| formula | space group | theory | worst-axis resistivity scaling figure of merit ρ0 × λ [×10⁻¹⁶ Ω m²] |
|---|---|---|---|
| Al2CuSn4 | Cmcm, no. 63 | ML-r²SCAN | 26.7 |
| TlGe2P4 | I-42m, no. 121 | ML-r²SCAN | 39.4 |
| Zr4InC3 | P63/mmc | ML-r²SCAN | 96 |
| Zr2Zn3Ga2Co3Ni2 | P63/mmc, no. 194 | ML-r²SCAN | 35.6 |
| ZrNbB3 | Cmcm, no. 63 | ML-r²SCAN | 25.4 |
| Sr2Tl7Si | P-4m2, no. 115 | ML-r²SCAN | 62 |
| Ti4VGa5 | P4/mmm, no. 123 | ML-r²SCAN | 28.3 |
| BaGa3V4 | P4/mmm, no. 123 | ML-r²SCAN | 95 |